Q: What does ML-HSE06 give for BaSnTeO₆ in #60?
A: The formation energy per atom is -1.79 eV atom⁻¹.

Task: estimate the ML-r2SCAN result for Be on O-terminated diamond(111).
Answer: interface energy -6.99 J m⁻²